Estimates, from a fitted model

# ML-estimated bandgap [eV]; ML-estimated microhardness [gigapascals]
SrGeS3 | 3.0 2.50
Ce0.3La0.7Cd3P3 | 0.70 3.30
Rb3Cr2P3S12 | 1.6 1.66
AgGaSe1.8S0.2 | 1.9 2.08
BaNb2V2O11 | 2.1 5.1
Ba2C(NCl)2 | 4.8 1.48
KZnAs0.92P0.08 | 1.2 2.42
La0.4Y0.6H3 | 2.3 5.4
Ag2Hg3(GeSe4)2 | 1.2 1.30
MnC2(ON)2 | 4.6 2.73
SnSO | 2.4 4.59
AsPO | 2.4 4.19
Sr3Sn0.7Ti1.3O5F4 | 3.5 5.0
EuY2IO4 | 2.5 6.2
K2Te0.85S0.15 | 2.0 0.375
LiCaRhF6 | 3.5 3.22
Pm-3m BaCsF3 | 9.8 0.90
C2/c AgPSe2 | 1.9 1.14
CdCr1.99In0.01Se4 | 1.2 3.03
P-1 ReOSe | 1.0 7.7
Ta2PdS5.5Se0.5 | 0.77 2.97
MnNb2F12 | 3.8 2.44
C2/c TlEr2AsS7 | 2.2 2.31
NdCl0.8Br0.2O | 4.8 2.85